Machine-learning estimates, not calculations

At the surrogate r2SCAN+rVV10 level, SiC (111)A [F-43m] with a trigonal BaZnO₂ (0001) overlayer shows a work of separation (WoS) of 3.2 J m-2.